Surrogate-model predictions

Calculations on the P–Si complex (PO–SiHf) in monoclinic HfO<sub>2</sub> with ML-predicted DFT-HSE06 (remark: shallow levels aren't counted) yield a transition level above valence band (+7/+5) of 1.07 eV.

Calculations on the C–Cr complex (C<sub>Si</sub>–Cr<sub>i</sub>) in 4H-SiC with ML-predicted DFT-HSE06 (remark: shallow levels aren't counted) yield a transition level above valence band (+1/0) of 2.34 eV.